Wherever a method is named below, the value is a machine-learned estimate of what it would give, not a calculation or measurement. Some random noise has been added.

Turning to TiAl(101) on TaN-terminated Ta2N(11-21) with Si at 8.8 atoms per nm² trapped beneath the film (remark: this method has passed no lab check, and failed one on pairs that react), the ML-r2SCAN+rVV10 interfacial work of separation amounts to 2.92 J m-2.
Here the relaxed work of separation (cost per unit area of detaching the film, with the impurity on the more favourable face) for the Mg(0001)/MgO(001) interface after the addition of Al at a dose of 1.0e15 cm^-2 (remark: not checked against measurements) is given by ML-r2SCAN as 0.4 J m-2.
At the ML-r2SCAN+rVV10 level, the work of separation (relaxed separated slabs minus the joined interface, per unit area, with the impurity on its preferred side) for CuPd(110) bonded to WO2(100) with H at 1/4 monolayer coverage in between (remark: this method has passed no lab check, and failed one on pairs that react) is 1.4 J m-2.
In this work, the relaxed separation energy per unit area for Cu(111)/Li2SiO3(100) with B impurities at 8.1e14 cm⁻² between film and substrate (remark: not checked against measurements) at the ML-r2SCAN level is 0.7 J m-2.
The ML-r2SCAN+rVV10 number for the relaxed interfacial work of separation of the Cd(0001)/YTaO4(-111) junction incorporating a sheet density of 6.5e14 P atoms per cm² (remark: this method failed a lab check: a work of adhesion's change between two substrates) is about 0.4 J m-2.
For W2C(111) covered first with an amount of Ti equivalent to 1.60 ML and then with Sb(0001) (remark: not checked against measurements), ML-r2SCAN gives the work of separation after relaxation as about 2.61 J m-2.
The ML-r2SCAN+rVV10 number for the interfacial work of separation of a film of Re(0001) on MgO(110) with 4.6e14 S atoms per square centimetre at the interface (remark: this method failed a lab check: a work of adhesion's change between two substrates) is 0.7 J m-2.
The interfacial work of separation for NiAl(110) on HfSi2(101) with a sheet density of 5.3e14 Al atoms per cm² between them (remark: this method has passed no lab check, and failed one on pairs that react), according to ML-r2SCAN+rVV10, is about 2.61 J m-2.
The ML-r2SCAN work of separation after relaxation for the CuPd(110)/Mo2N(001) junction incorporating 9.7 H atoms per square nanometre (remark: not checked against measurements) is about 2.3 J m-2.
If you need the impurity-modified work of separation for Ag(001) in contact with SnO2(101) across an interface containing 9.2 atoms of C per square nanometre (remark: this method failed a lab check: a work of adhesion's change between two substrates), ML-r2SCAN+rVV10 gives about 0.7 J m-2.
At the ML-r2SCAN level, the relaxed adhesion energy (work per area to split the interface, minimized over which surface keeps the impurity) for an overlayer of Pd(111) on CaO(110) with S at a dose of 1.2e15 cm^-2 at the buried interface (remark: not checked against measurements) is 0.82 J m-2.
The relaxed work of separation (impurity left on the energetically preferred surface) for the Au(111)/Nb-terminated NbB2(0001) junction incorporating S at a dose of 1.4e15 cm^-2 (remark: this method has passed no lab check, and failed one on pairs that react), according to ML-r2SCAN+rVV10, is 0.9 J m-2.
Property: relaxed adhesion energy (work per area to split the interface, minimized over which surface keeps the impurity); system: a layer of Ag(111) on a substrate of InTaO4(010) with S at 11.4 atoms per nm² sandwiched between them (remark: not checked against measurements); ML-r2SCAN value: 0.0 J m-2.
For the relaxed adhesion energy (work per area to split the interface, minimized over which surface keeps the impurity) for W(110) deposited over an amount of P equivalent to 0.89 ML on B-terminated Mo2B(001) (remark: not checked against measurements), the ML-r2SCAN value is 1.5 J m-2.
With ML-r2SCAN+rVV10, the work of separation for Pd(001) on β-silicon nitride-structured Si3N4(0001) with 5.3 atoms/nm² of S trapped beneath the film (remark: this method failed its lab check) is 0.8 J m-2.
